A fitted model's guesses for real and hypothetical materials (not first-principles results).

## SrGe2VF8 (P-1, No. 2)
ML-r2SCAN+U results
mean electron effective mass: 0.9 m_e

## NaYS2 (sodium yttrium sulfide) (R-3m, No. 166)
ML-r2SCAN+rVV10 results
mean electron effective mass: 0.5 m_e

## LiInCaF6 (P312)
ML-DFT-r2SCAN results
mean electron effective mass: 0.7 m_e

## Li2ZrCl6 (lithium hexachlorozirconate) (R-3, No. 148)
ML-r2SCAN+rVV10 results
mean electron effective mass: 5 m_e

## Th(CO3)2 (C2/c, No. 15)
ML-r2SCAN+rVV10 results
mean electron effective mass: 10 m_e

## Mg2MnCl6 (P-31m, No. 162)
ML-r2SCAN+U+rVV10 results
mean electron effective mass: 7 m_e

## FrSeC (P2/c)
ML-r2SCAN+rVV10 results
mean electron effective mass: 0.6 m_e

## Li2TiWO6 (R3, No. 146)
ML-r2SCAN+U results
mean electron effective mass: 2.6 m_e